All results below come from a machine-learned surrogate that estimates what the named method would give; none is a calculation or measurement. Some random noise has been added.

The short answer is that the ML-HSE06 E_bind for neutral defects (energy cost of separating the pair) for a defect pair of the Ag interstitial and the Cr interstitial in α-Ge is 0.6 eV.
For reference, the ML-r2SCAN segregation energy (minimum dopant energy over interface sites minus its energy within the semiconductor) for substitutional indium on the Ge site in the interfacial region of TiAl/Ge(111) (remark: an idealized interface) is -1.0 eV.
Method: ML-HSE06; property: binding energy E_b (neutral defects, energy cost of separating the pair); structure: the complex formed by a fluorine substitutional on germanium and vanadium in an interstitial position in zinc-blende Si0.5Ge0.5 (F-43m, ordered alloy phase); value: 2.5 eV.
Estimated work of separation (relaxed, with the impurity staying on whichever surface gives the lower energy) for the interface between Al(001) and Ti-terminated TiB2(0001) containing 4.2 atoms of chromium per square nanometre (remark: this method has passed no lab check, and failed one on pairs that react) (ML-r2SCAN+rVV10): about 4.55 J m-2.
ML-r2SCAN+rVV10 predicts the relaxed interfacial work of separation for the Sb(0001)/AlN(11-20) junction incorporating chlorine at 3/4 monolayer coverage (remark: this method failed its lab check) to be about 0.6 J m-2.
For a single iron interstitial placed at the Li-on-Si(001) interface (remark: an idealized interface), we find the ML-r2SCAN segregation energy (best interface site versus semiconductor bulk, negative values favour pile-up) to be -0.8 eV.
Entry for a film of Bi(0001) on MgB-terminated MgB2(10-14) with 2.9 atoms of boron per square nanometre at the interface (remark: not checked against measurements): ML-r2SCAN relaxed work of separation = 0.89 J m-2.
Applied to the Na interstitial paired with a missing O atom in cuprite Cu₂O, ML-HSE06 gives the binding energy (positive means attraction) for neutral pair from neutral constituents as about 0.43 eV.
